Machine-learning estimates, not calculations

Ag(100) on MgPd(100) | ML-r2SCAN+rVV10 | separation work: 2.4 J m-2
Os(10-10) on Nb5Se4(100) | ML-r2SCAN+rVV10 | separation work: 2.5 J m-2